Values estimated by a neural network for possibly hypothetical materials (not simulated directly).

Q: What does ML-r²SCAN give for Ti4MoC4N (I-4c2)?
A: The intrinsic resistivity at 300 K is 32.3 micro-ohm cm.